Estimated by a model fitted to DFT

| formula | theory | remark | work of separation [J/m²] |
|---|---|---|---|
| Pm-3m TiRe(100) on Pnma TiB(001) | ML-predicted r²SCAN+rVV10 | - | 7.9 |
| Pmmn Cu₃Ge(001) on P3̄m1 SrZn₂As₂(101̄1) | ML-predicted r²SCAN+rVV10 | this method failed a lab check: work of separation | 1.16 |
| F4̄3m GaP(110) on Pnma Ca₃SiO(001) | ML-predicted r²SCAN+rVV10 | - | 1.29 |
| Pnma PdSi(101) on Fm3̄m CdO(100) | ML-predicted r²SCAN+rVV10 | this method failed a lab check: work of separation | 1.44 |
| Pm3̄m SrTiO₃(110) on Pnma CaTiO₃(100) | ML-predicted r²SCAN+rVV10 | - | 2.81 |
| Pm3̄m LaB₆(111) on P6₃/mmc Ti₂AlC(0001) | ML-predicted r²SCAN+rVV10 | - | 3.56 |
| Cmcm NbB(001) on Pbcn Mo₂C(101) | ML-predicted r²SCAN+rVV10 | - | 4.86 |
| P4̄m2 InGaAs₂(100) [zincblende (110)] on Pnnm CaBr₂(010) | ML-predicted r²SCAN+rVV10 | - | 0.3 |
| P4₂/mnm GeO₂(100) on Pmn2₁ Te₂SO₇(110) | ML-predicted r²SCAN+rVV10 | - | 0.37 |
| Pm-3m ScPd3(110) on P4/nmm BiOCl(001) | ML-predicted r²SCAN+rVV10 | this method failed a lab check: work of separation | 0.81 |
| Ce(111)/Si-terminated W5Si3-type W₅Si₃(110) interface | ML-predicted r²SCAN+rVV10 | this method has passed no lab check, and failed one on pairs that react | 3.04 |
| Fm3̄m Pd(110) on Pnma YFeO₃(100) | ML-predicted r²SCAN+rVV10 | this method failed a lab check: work of separation | 1.95 |
| Pm3̄m PrCd(111) on R3̄m NaTmS₂(101̄4) | ML-predicted r²SCAN+rVV10 | this method failed a lab check: work of separation | 1.12 |
| CuAu(101)/Si-terminated 312 MAX-type Ti₃SiC₂(0001) interface | ML-predicted r²SCAN+rVV10 | this method has passed no lab check, and failed one on pairs that react | 2.54 |
| R3̄c TeO₃(011̄2) on Pnma Ca₂Ge(001) | ML-predicted r²SCAN+rVV10 | - | 4.79 |
| Cmcm SrSn(001) on P3121 IrGe4(10-10) | ML-predicted r²SCAN+rVV10 | - | 1.52 |
| I4/mmm NbGa₃(001) on P6₃mc Ru₇B₃(0001) | ML-predicted r²SCAN+rVV10 | - | 4.38 |
| Pm3̄m Ba₃SnO(110) on Fm3̄m NiSi₂(110) | ML-predicted r²SCAN+rVV10 | - | 1.22 |
| P6₃/mmc Tl(101̄1) on P6/mmm SrAg₅(101̄0) | ML-predicted r²SCAN+rVV10 | - | 1.26 |
| Pm3̄m Ca₃PN(100) on Pnma SrCaSi(100) | ML-predicted r²SCAN+rVV10 | - | 1.39 |
| Pm-3m TaIr3(110) on Pbam Bi2Al4O9(010) | ML-predicted r²SCAN+rVV10 | this method failed a lab check: work of separation | 1.78 |
| I4₁/amd Sn(100) on Pm3̄m TiRu(110) | ML-predicted r²SCAN+rVV10 | - | 2.96 |
| P6₃/mmc Ti₃Al(101̄0) on C2/m Pt₃Si(111̄) | ML-predicted r²SCAN+rVV10 | - | 5.16 |
| Fm-3m Pt(110) on P213 PdGa(110) | ML-predicted r²SCAN+rVV10 | - | 4.37 |
| P63/mmc VP(10-10) on Fm-3m TaN(100) | ML-predicted r²SCAN+rVV10 | - | 2.34 |
| I4₁/amd Sn(100) on R3̄c Zr₃O(101̄1) | ML-predicted r²SCAN+rVV10 | - | 2.55 |
| P4/mmm TiAl(110) on Fdd2 Sr₃P₄(110) | ML-predicted r²SCAN+rVV10 | this method failed a lab check: work of separation | 1.43 |
| P6₃/mmc VP(101̄0) on Im3̄m K(110) | ML-predicted r²SCAN+rVV10 | - | 0.94 |
| C2/m Hf₂Te(001) on P3̄m1 PtSe₂(0001) | ML-predicted r²SCAN+rVV10 | - | 0.77 |
| Fm3̄m Co₂MnGa(100) on Pm3̄m YAg(100) | ML-predicted r²SCAN+rVV10 | - | 3.76 |
| P6₃/mmc Ho(101̄1) on P6₃/mmc Hf(0001) | ML-predicted r²SCAN+rVV10 | - | 2.89 |
| P6₃/mmc Mg(0001) on R3̄c GaF₃(011̄2) | ML-predicted r²SCAN+rVV10 | this method failed a lab check: work of separation | 1.85 |